# Approximate values from a learned model for possibly hypothetical materials

[ML-r2SCAN meta-GGA] Au6 Ga8 Ni1 Sb9 Sm2 [P4/mmm]: G-modulus = 23.0 GPa
[ML-r2SCAN meta-GGA] Cd1 Mg1 O24 S6 Sn2 [P-1]: G-modulus = 27.7 GPa
[ML-r2SCAN meta-GGA] Hf1 La2 O5 [Cmcm]: G-modulus = 37.5 GPa
[ML-r²SCAN+rVV10] CdIn2S4 (cadmium indium sulfide) [Fd-3m]: G-modulus = 24.2 GPa
[ML-r²SCAN+rVV10] Ca1 Ni1 O6 Sb1 Y1 [Pc]: G-modulus = 80 GPa
[ML-r2SCAN meta-GGA] Cu4In5Al [P4/m]: G-modulus = 26.7 GPa
[ML-r2SCAN meta-GGA] Co2 Ge5 [C2/c]: G-modulus = 58 GPa
[ML-r2SCAN meta-GGA] Ge1 Ni8 P6 Si1 Y4 [P-4m2]: G-modulus = 74 GPa